Machine-learning estimates, not calculations

{"formula": "α-quartz SiO₂", "sg": "P3₂21", "case": "defect pair of a Cu atom occupying a Si lattice site and the Na interstitial (Cu_Si–Naᵢ)", "xc": "ML-predicted DFT-HSE06", "Eb (neutral defects, energy released on pairing) [eV]": 7.53}
{"formula": "wurtzite GaN", "case": "defect pair of a Ca atom occupying a Ga lattice site and the Co interstitial (Ca_Ga–Coᵢ)", "xc": "ML-DFT-HSE06", "Eb (Ca_Ga⁻ + Coᵢ²⁺ ⇌ (Ca_Ga–Coᵢ)⁺, energy released on pairing) [eV]": 1.39}
{"formula": "cubic In₂O₃", "case": "defect pair of a Ca atom occupying an In lattice site and a La atom occupying an In lattice site (Ca_In–La_In)", "xc": "estimated DFT-HSE06", "Eb (Ca_In⁻ + La_In⁰ ⇌ (Ca_In–La_In)⁻, energy released on pairing) [eV]": 0.04}
{"formula": "indium gallium zinc oxide (InGaZnO₄)", "sg": "P2/m", "case": "defect pair of a Ba atom occupying a Zn lattice site and a Ti atom occupying a Zn lattice site (Ba_Zn–Ti_Zn), alloy with ordered site occupancy", "xc": "estimated DFT-HSE06", "Eb (neutral defects, energy released on pairing) [eV]": 0.2}
{"formula": "wurtzite AlN", "case": "defect pair of a W atom occupying an Al lattice site and the H interstitial (W_Al–Hᵢ)", "xc": "surrogate DFT-HSE06", "Eb (Fermi level in the middle of the gap, energy released on pairing) [eV]": 1}
{"formula": "zinc-blende GaAs", "sg": "F4̄3m", "case": "defect pair of a Hf atom occupying a Ga lattice site and an As vacancy (Hf_Ga–V_As)", "xc": "estimated DFT-HSE06", "Eb (Hf_Ga⁺ + V_As⁻ + e⁻ ⇌ (Hf_Ga–V_As)⁻, energy released on pairing) [eV]": 1.11}
{"formula": "4H-SiC", "sg": "P63mc", "case": "P on Si's site next to Sc on C's site", "xc": "ML-DFT-HSE06", "Eb (P_Si⁺ + Sc_C⁻ ⇌ (P_Si–Sc_C)⁰, energy released on pairing) [eV]": 1.49}
{"formula": "α-Al₂O₃", "sg": "R3̄c", "case": "defect pair of an As atom occupying an O lattice site and a Hf atom occupying an Al lattice site (As_O–Hf_Al)", "xc": "ML-DFT-HSE06", "Eb (As_O⁻ + Hf_Al⁺ ⇌ (As_O–Hf_Al)⁰, energy released on pairing) [eV]": 1.1}
{"formula": "monoclinic HfO₂", "case": "defect pair of the Cu interstitial and the Li interstitial (Cuᵢ–Liᵢ)", "xc": "ML-DFT-HSE06", "Eb (Cuᵢ⁻ + Liᵢ⁺ ⇌ (Cuᵢ–Liᵢ)⁰, energy released on pairing) [eV]": 0.67}
{"formula": "2H-MoS2", "sg": "P63/mmc", "case": "Be on Mo's site next to interstitial N", "xc": "estimated DFT-HSE06", "Eb (Fermi level at the valence band maximum, energy released on pairing) [eV]": 1.62}
{"formula": "h-BN", "sg": "P6₃/mmc", "case": "defect pair of a Ge atom occupying a B lattice site and a S atom occupying a N lattice site (Ge_B–S_N)", "xc": "estimated DFT-HSE06", "Eb (neutral defects, energy released on pairing) [eV]": 3.56}
{"formula": "diamond cubic Si", "sg": "Fd-3m", "case": "B on Si's site next to interstitial vanadium (V, which isn't a vacancy)", "xc": "surrogate DFT-HSE06", "Eb (B_Si⁻ + vanadiumᵢ²⁺ ⇌ (B_Si–vanadiumᵢ)⁺, energy released on pairing) [eV]": 0.96}
{"formula": "CuAu-I ordered InGaAs₂", "sg": "P4̄m2", "case": "defect pair of a Ta atom occupying an In lattice site and the Cu interstitial (Ta_In–Cuᵢ), alloy with ordered site occupancy", "xc": "ML-DFT-HSE06", "Eb (Ta_In²⁺ + Cuᵢ⁺ ⇌ (Ta_In–Cuᵢ)³⁺, energy released on pairing) [eV]": -0.48}
{"formula": "wurtzite ZnO", "case": "defect pair of an In atom occupying a Zn lattice site and the Cr interstitial (In_Zn–Crᵢ)", "xc": "ML-estimated DFT-HSE06", "Eb (In_Zn⁺ + Crᵢ³⁺ ⇌ (In_Zn–Crᵢ)⁴⁺, energy released on pairing) [eV]": -1.59}
{"formula": "monoclinic ZrO₂", "case": "defect pair of an Y atom occupying a Zr lattice site and an O interstitial (Y_Zr–Oᵢ)", "xc": "estimated DFT-HSE06", "Eb (Y_Zr⁻ + Oᵢ⁰ ⇌ (Y_Zr–Oᵢ)⁻, energy released on pairing) [eV]": 0.28}
{"formula": "zinc-blende InP", "case": "defect pair of an O atom occupying a P lattice site and an In vacancy (O_P–V_In)", "xc": "estimated DFT-HSE06", "Eb (Fermi level at the valence band maximum, energy released on pairing) [eV]": 0.92}
{"formula": "C", "sg": "Fd-3m", "case": "vacancy of C next to interstitial F", "xc": "ML-estimated DFT-HSE06", "Eb (V_C⁻ + Fᵢ⁻ ⇌ (V_C–Fᵢ)²⁻, energy released on pairing) [eV]": 2.84}
{"formula": "tetragonal rutile SnO₂", "case": "defect pair of a La atom occupying a Sn lattice site and the K interstitial (La_Sn–Kᵢ)", "xc": "ML-estimated DFT-HSE06", "Eb (neutral defects, energy released on pairing) [eV]": 2.71}
{"formula": "HfZrO4", "sg": "Pc", "case": "Fe on Zr's site next to a vacancy of Hf, an ordered alloy", "xc": "ML-predicted DFT-HSE06", "Eb (neutral defects, energy released on pairing) [eV]": 0.55}
{"formula": "cubic Sc₂O₃", "sg": "Ia3̄", "case": "defect pair of a Cl atom occupying an O lattice site and the F interstitial (Cl_O–Fᵢ)", "xc": "ML-predicted DFT-HSE06", "Eb (Cl_O⁻ + Fᵢ⁻ ⇌ (Cl_O–Fᵢ)²⁻, energy released on pairing) [eV]": 0.39}
{"formula": "2H-WSe2", "sg": "P63/mmc", "case": "Na on W's site next to Ti on W's site", "xc": "estimated DFT-HSE06", "Eb (Fermi level at the valence band maximum, energy released on pairing) [eV]": 1}
{"formula": "zinc-blende GaSb", "case": "defect pair of an O atom occupying a Sb lattice site and a Sb vacancy (O_Sb–V_Sb)", "xc": "ML-predicted DFT-HSE06", "Eb (O_Sb⁺ + V_Sb⁺ ⇌ (O_Sb–V_Sb)²⁺, energy released on pairing) [eV]": 0.39}
{"formula": "sphalerite ZnSe", "case": "defect pair of an Ag atom occupying a Zn lattice site and an As atom occupying a Zn lattice site (Ag_Zn–As_Zn)", "xc": "ML-predicted DFT-HSE06", "Eb (Ag_Zn⁻ + As_Zn⁺ ⇌ (Ag_Zn–As_Zn)⁰, energy released on pairing) [eV]": 0.55}
{"formula": "rhombohedral LaAlO₃", "sg": "R3̄c", "case": "defect pair of an O vacancy and the C interstitial (V_O–Cᵢ)", "xc": "estimated DFT-HSE06", "Eb (V_O⁺ + Cᵢ⁻ ⇌ (V_O–Cᵢ)⁰, energy released on pairing) [eV]": 2.39}